Properties predicted by machine learning for possibly hypothetical materials:

Within ML-r2SCAN, a stack with a mixed oxide of neodymium (50%) and tellurium (50%) between amorphous SiO2 and amorphous HfO2 (remark: a learned potential made the glass; this method failed a lab check; the HfO2 is largely crystalline) is found to have a threshold-voltage change (ΔVTH) of -0.57 V.

amorphous SiO2/HfO2 with an oxide layer of 75% Po and 25% Ag was studied in ML-r2SCAN (remark: a learned potential made the glass; this method failed a lab check; the HfO2 is largely crystalline), where its threshold-voltage change (ΔVTH) equals -0.88 V.

a stack with a mixed oxide of calcium (50%) and uranium (50%) between amorphous SiO2 and amorphous HfO2 was studied in ML-r2SCAN (remark: a learned potential made the glass; this method failed a lab check; the HfO2 is largely crystalline), where its threshold-voltage change (ΔVTH) equals -0.38 V.

MoO_x-inserted amorphous SiO2/HfO2 was studied in ML-r2SCAN (remark: a learned potential made the glass; this method failed a lab check; the HfO2 is largely crystalline), where its threshold-voltage change (ΔVTH) equals -0.25 V.

amorphous SiO2/HfO2 with an oxide layer of 75% W and 25% Sn was studied in ML-r2SCAN (remark: a learned potential made the glass; this method failed a lab check; the HfO2 is largely crystalline), where its threshold-voltage change (ΔVTH) equals -0.25 V.

amorphous SiO2/HfO2 with an oxide layer of Ga, at 10.9×10¹⁴ cations/cm² was studied in ML-r2SCAN (remark: a learned potential made the glass; this method failed a lab check; the HfO2 is largely crystalline), where its threshold-voltage change (ΔVTH) equals 0.13 V.

Within ML-r2SCAN, a stack with a mixed oxide of beryllium (50%) and strontium (50%) between amorphous SiO2 and amorphous HfO2 (remark: a learned potential made the glass; this method failed a lab check; the HfO2 is largely crystalline) is found to have a threshold-voltage change (ΔVTH) of -0.66 V.

Within ML-r2SCAN, a stack with a mixed oxide of gallium (75%) and vanadium (25%) between amorphous SiO2 and amorphous HfO2 (remark: a learned potential made the glass; this method failed a lab check; the HfO2 is largely crystalline) is found to have a threshold-voltage change (ΔVTH) of 0.08 V.